Surrogate-model predictions

ML-estimated r2SCAN+rVV10 predicts that Fm-3m LaSe(100) on Pca21 PtGeSe(100) (remark: this method failed a lab check: work of separation) has a work of separation of 2.04 J/m^2.
ML-estimated r2SCAN+rVV10 gives Im-3m Ta(100) on P4/mmm MnIr(101) a work of separation of 4.45 J/m^2.
ML-estimated r2SCAN+rVV10 predicts that monoclinic NbTe2(20-1) on a wurtzite-derived Zn2PN3(100) substrate (remark: this method failed a lab check: work of separation) has a work of separation of 0.47 J/m^2.
ML-estimated r2SCAN+rVV10 predicts that P-3m1 Ta2C(0001) on P6422 TaSi2(0001) has a work of separation of 5.31 J/m^2.
ML-estimated r2SCAN+rVV10 predicts that hexagonal Ti2AlC(0001) on a rhombohedral MgCN2(01-12) substrate (remark: this method failed a lab check: work of separation) has a work of separation of 1.76 J/m^2.
ML-estimated r2SCAN+rVV10 predicts that cubic TmMg(100) on a TiO2(100) [P42/mnm] substrate (remark: this method failed a lab check: work of separation) has a work of separation of 2.7 J/m^2.
ML-estimated r2SCAN+rVV10 gives hexagonal YGa2(0001) on an orthorhombic GeS(001) substrate (remark: this method failed a lab check: work of separation) a work of separation of 2.48 J/m^2.
ML-estimated r2SCAN+rVV10 gives P6/mmm YbSi2(10-11) on Pnma GdScO3(100) (remark: this method failed a lab check: work of separation) a work of separation of 1.26 J/m^2.